* Mg2ZnSeS2 (Cmc2_1), Dy on the Zn site: ML-DD-RSH-CAM (remark: further charges may be stable; 4f levels left out) transition level above valence band (+1/0) 4.27 eV